C18H12N4 [P-1] | ML-r2SCAN+rVV10 | predicted energy band gap: 2.29 eV
K2TiSi6O15 [P4mm] | ML-r2SCAN meta-GGA | predicted energy band gap: 4.60 eV
Ca(SeH)I [P63mc] | ML-r2SCAN+rVV10 | predicted energy band gap: 3.88 eV
yttrium(III) nitride [Fm-3m] | ML-DFT (PBEsol) | predicted energy band gap: 0.24 eV